Compound & Space group & Theory & Result \\
\hline
SrAl2SiO6 & C2/c & ML-r2SCAN meta-GGA & sound velocity v_T (shear mode) 3.2 km/s \\
Ba3SrSb4Ir8Au4 & P2/m & ML-r2SCAN meta-GGA & elastic modulus c44 38 GPa \\